# Machine-learning estimates for materials that may not exist (not simulated directly)

With ML-r²SCAN, we obtain for Nb3Os/Si(111) an interface energy of 0.18 J m⁻².

Calculations on Hf2Ni/CdZnTe2(001) with ML-r²SCAN yield an interface energy of 0.28 J m⁻².

With ML-r²SCAN, we obtain for VAu2 on InGaAs2(110) an interface energy of 0.68 J m⁻².

With ML-r²SCAN, we obtain for Co/Ge(111) an interface energy of 1.51 J m⁻².

With ML-r²SCAN, we obtain for ScCu2Ga/InAs(100) an interface energy of -0.11 J m⁻².

With ML-r²SCAN, we obtain for RhGa/ZnO(10-10) an interface energy of 1.32 J m⁻².

With ML-r²SCAN, we obtain for Ta3Au/AlN(10-10) an interface energy of 2.20 J m⁻².

Calculations on Ni3B/Ge(110) with ML-r²SCAN yield an interface energy of 0.72 J m⁻².